Predictions of a model fitted to DFT for real and hypothetical materials:

- Ga$_4$Rh$_5$Co (P4/mmm, no. 123): ML-r²SCAN ρλ along the worst axis 37.2 ×10⁻¹⁶ Ω m²
- CsNiLi2In4 (Cmcm): ML-r²SCAN ρλ along the worst axis 57 ×10⁻¹⁶ Ω m²
- SrHfFe2Sb4 (P4/nmm): ML-r²SCAN ρλ along the worst axis 145 ×10⁻¹⁶ Ω m²
- Rh$_5$Ba$_2$As$_4$ (Fmmm, no. 69): ML-r²SCAN ρλ along the worst axis 40.3 ×10⁻¹⁶ Ω m²
- NbTiB (Cmcm, no. 63): ML-r²SCAN ρλ along the worst axis 20.2 ×10⁻¹⁶ Ω m²
- Sc3Al2In6Ir12N (P4/mmm): ML-r²SCAN ρλ along the worst axis 27.5 ×10⁻¹⁶ Ω m²
- Zn$_4$RuSc (P6$_3$cm, no. 185): ML-r²SCAN ρλ along the worst axis 32.4 ×10⁻¹⁶ Ω m²
- AlAu6Zn5 (P3): ML-r²SCAN ρλ along the worst axis 14.5 ×10⁻¹⁶ Ω m²
- Ga$_2$InCu (P2$_1$/m, no. 11): ML-r²SCAN ρλ along the worst axis 12.0 ×10⁻¹⁶ Ω m²
- Ti2Mn5VCr4Si6 (I4/mmm): ML-r²SCAN ρλ along the worst axis 44.1 ×10⁻¹⁶ Ω m²
- PtAsGe$_2$ (Pmc2$_1$, no. 26): ML-r²SCAN ρλ along the worst axis 47.2 ×10⁻¹⁶ Ω m²
- NbHfSi$_6$ (P4/mmm, no. 123): ML-r²SCAN ρλ along the worst axis 18.8 ×10⁻¹⁶ Ω m²